- barium platinum sulfide BaPt2S3 (space group P4_12_12, No. 92): ML-r2SCAN shifted to the HSE06 gap predicted optical absorption onset relative to E_g 0.24 eV
- BaY2Mg2MnO8 (space group Fm-3): ML-r2SCAN+U shifted to the HSE06 gap predicted optical absorption onset relative to E_g 0.16 eV